Output of a DFT surrogate for possibly hypothetical materials

[ML-r2SCAN meta-GGA] MoO6Y2 [P4_2/mnm]: strongest infrared line = 289 cm-1
[ML-r2SCAN meta-GGA] CsMo2O8Y [Pbcn]: Debye temperature = 244 K
[ML-r2SCAN meta-GGA] Au2CaIn9La3Sc [C2]: permittivity at 633 nm (ε1) = -4
[ML-r2SCAN meta-GGA] GdRh3V16Zr12 [P4/mmm]: absorption of a small sphere in water (400 to 700 nm) = 12 μm²/μm³
[ML-r2SCAN meta-GGA] B3O18Sb3Sn3W2 [C2]: elastic constant (C13) = 25 GPa
[ML-r2SCAN meta-GGA] AlCrMo2 [Fm-3m], neutral missing aluminum atom, Al-rich limit: change of net moment = -0.1 μB
[ML-r2SCAN meta-GGA] AlInLi28Si2 [P2_1/m]: sunlight absorbed by an opaque piece = 28 %
[ML-r2SCAN meta-GGA] Ti2CoBi3 [P-4m2]: longitudinal sound speed = 3.5 km/s
[ML-r2SCAN meta-GGA] BaCaY2Se4 [P2/m]: reflectance (dip in reflectance) = 5 %
[ML-r2SCAN+rVV10 shifted to the HSE06 gap] BiF8Pb2Tl [P2/m]: birefringence at 589 nm = 0.03
[ML-r2SCAN meta-GGA] Cu3NaO6 [Cmmm]: Poisson ratio = 0.32
[ML-r2SCAN meta-GGA] As4GaLiO11 [C2]: highest longitudinal phonon frequency at gamma = 1000 cm-1
[ML-r2SCAN meta-GGA] KMnBiF6 [Pc]: Young's modulus = 51 GPa
[ML-r2SCAN meta-GGA] HfAl3Si [I-4m2]: daylight through a 10 nm film = 12 %
[ML-r2SCAN meta-GGA] AlBNa6S6 [P-4]: strongest infrared line's intensity = 1067 km/mol
[ML-DFT (PBEsol)] Co7Mg6 [R-3m]: size of the spin polarisation at Fermi level = 43 %